Q: What does ML-r2SCAN+rVV10 with HSE06 band edges give for Na(110)/LaScO3(100)?
A: The Schottky barrier height for electrons is 1.45 eV.

Q: What does ML-DFT (r2SCAN) give for Tc3Lu deposited on a-HfO2 (remark: a learned potential made the glass)?
A: The unrelaxed work of separation is 3.43 J/m2.

Task: estimate the ML-DFT (r2SCAN) result for Bi3Ni2Cu4 (P-62m).
Answer: ħω_p 4.41 eV

Q: What does ML-r2SCAN, quasi-harmonic to first order give for In2TaNbO8 (C2)?
A: The r2SCAN-calculated average linear thermal expansivity at room temperature is 6.1 ×10⁻⁶ K⁻¹.

Q: What does ML-DFT (r2SCAN) give for ScYAl2O6 (C2/c) (300 K)?
A: The κL (isotopically pure) is 7.9 W/(m K).

Q: What does ML-DD-RSH-CAM give for a Cl_O center in Ag10Si4O13 (P-1) (remark: further charges may be stable)?
A: The ε(0/1+) − Ev is 2.32 eV.

Q: What does ML-DFT (r2SCAN) give for LaAcCuO4 (I4mm)?
A: The hole effective mass is 0.62 m_0.

Q: What does ML-r2SCAN+rVV10 give for SnO2–In2O3–Ga2O3–ZnO glass (56 mol% SnO2, 24.7 mol% In2O3, 8.7 mol% Ga2O3, 10.7 mol% ZnO) (remark: a learned potential made the glass)?
A: The mass density (ρ) is 6.52 g/cm3.

Q: What does ML-DFT (r2SCAN) give for Ta2Pd9Te (P4/mmm)?
A: The electrical resistivity at 300 K is 54 μΩ-cm.

Q: What does ML-DFT (r2SCAN) give for RbCo6IO12 (C2221)?
A: The ion-clamped dielectric constant is 6.21.

Task: estimate the ML-G0W0 with spin-orbit coupling result for Ca3PbSe4 (Pm-3m).
Answer: predicted band gap Eg 1.42 eV

Task: estimate the ML-r2SCAN with hybrid band edges result for a-Ta0.8Ga0.2O1.67N0.42 on top of GaN (remark: a learned potential made the glass; this method failed a lab check).
Answer: band offset CBM(insulator) − CBM(semiconductor) 0.94 eV